Estimates from a network trained on simulations for known or invented materials:

Q: What does ML-r2SCAN+rVV10 with HSE06 band edges give for monolayer GaS on Sc(0001) (remark: this method failed a lab check)?
A: The Schottky barrier height for electrons is 1.62 eV.

Q: What does ML-r2SCAN with hybrid band edges give for GaN with an amorphous Ac0.9Hf0.1O1.55 overlayer (remark: a learned potential made the glass; this method failed a lab check)?
A: The conduction band offset (insulator relative to the semiconductor) is 1.41 eV.

Task: estimate the ML-r2SCAN+rVV10 result for Al(NO3)2F in P4bm.
Answer: mh* 4.9 m₀

Q: What does ML-r2SCAN and r2SCAN+rVV10 give for Cs3YO3 in P213?
A: The static relative permittivity is 10.2.